Surrogate-model predictions

{"compound": "Li2CeP2(0001)/LaOS(110)", "method": "estimated r²SCAN+rVV10", "work of separation [J/m2]": 0.92}
{"compound": "indium(110)/phosphorus pentoxide (100)", "method": "estimated r²SCAN+rVV10", "remark": "this method failed a lab check: work of separation", "work of separation [J/m2]": 0.27}
{"compound": "V3B2(201)/germanium nitride (10-10)", "method": "estimated r²SCAN+rVV10", "remark": "this method failed a lab check: work of separation", "work of separation [J/m2]": 2.98}
{"compound": "calcium selenide (100)/MgSe2(100)", "method": "estimated r²SCAN+rVV10", "work of separation [J/m2]": 0.37}
{"compound": "iron rhodium (100)/potassium chloride (100)", "method": "estimated r²SCAN+rVV10", "remark": "this method failed a lab check: work of separation", "work of separation [J/m2]": 0.68}
{"compound": "trititanium aluminide (0001)/nickel disilicide (111)", "method": "estimated r²SCAN+rVV10", "work of separation [J/m2]": 3.48}
{"compound": "Pm-3m MgPd(111) on P63/mmc MoSe2(0001)", "method": "estimated r²SCAN+rVV10", "remark": "this method failed a lab check: work of separation", "work of separation [J/m2]": 1.01}
{"compound": "titanium monosilicide (110)/aluminum(111)", "method": "estimated r²SCAN+rVV10", "work of separation [J/m2]": 2.31}
{"compound": "P63/mmc Cr2AlC(10-10) on I-42d CuInSe2(101)", "method": "estimated r²SCAN+rVV10", "remark": "this method failed a lab check: work of separation", "work of separation [J/m2]": 1.29}
{"compound": "tantalum(100)/discandium carbide (0001)", "method": "estimated r²SCAN+rVV10", "work of separation [J/m2]": 2.56}
{"compound": "niobium phosphide (103)/magnesium fluoride (100)", "method": "estimated r²SCAN+rVV10", "remark": "this method failed a lab check: work of separation", "work of separation [J/m2]": 0.3}
{"compound": "hafnium(10-10)/V3S(101)", "method": "estimated r²SCAN+rVV10", "work of separation [J/m2]": 3.91}
{"compound": "Co2MnGa(100)/SnF3(100)", "method": "estimated r²SCAN+rVV10", "remark": "this method failed a lab check: work of separation", "work of separation [J/m2]": 1.3}
{"compound": "P-3m1 Sb2Te(0001) on P3112 V6C5(0001)", "method": "estimated r²SCAN+rVV10", "work of separation [J/m2]": 1.37}
{"compound": "sodium(110)/silver indium sulfide (101)", "method": "estimated r²SCAN+rVV10", "remark": "this method failed a lab check: work of separation", "work of separation [J/m2]": 1.46}
{"compound": "titanium carbide (100)/tungsten diboride (10-12)", "method": "estimated r²SCAN+rVV10", "work of separation [J/m2]": 2.65}
{"compound": "SrMg(110)/SrN6(011)", "method": "estimated r²SCAN+rVV10", "remark": "this method failed a lab check: work of separation", "work of separation [J/m2]": 0.75}
{"compound": "LaPb3(111)/Ba3SnO(111)", "method": "estimated r²SCAN+rVV10", "work of separation [J/m2]": 1.28}
{"compound": "dicopper tin trisulfide (010)/copper germanium sulfide (010)", "method": "estimated r²SCAN+rVV10", "work of separation [J/m2]": 1.28}
{"compound": "SrPd2(100)/TaNi2(001)", "method": "estimated r²SCAN+rVV10", "work of separation [J/m2]": 3.15}
{"compound": "R-3m KYS2(10-14) on Pnma SrZrO3(101)", "method": "estimated r²SCAN+rVV10", "work of separation [J/m2]": 1.57}
{"compound": "ruthenium aluminide (111)/Ag2BaSnSe4(010)", "method": "estimated r²SCAN+rVV10", "remark": "this method failed a lab check: work of separation", "work of separation [J/m2]": 2.56}
{"compound": "Fm-3m KH(110) on F-43m BeTe(110)", "method": "estimated r²SCAN+rVV10", "work of separation [J/m2]": 1.13}
{"compound": "Im-3m Ta(110) on P4132 Ta3Al2C(110)", "method": "estimated r²SCAN+rVV10", "work of separation [J/m2]": 4.11}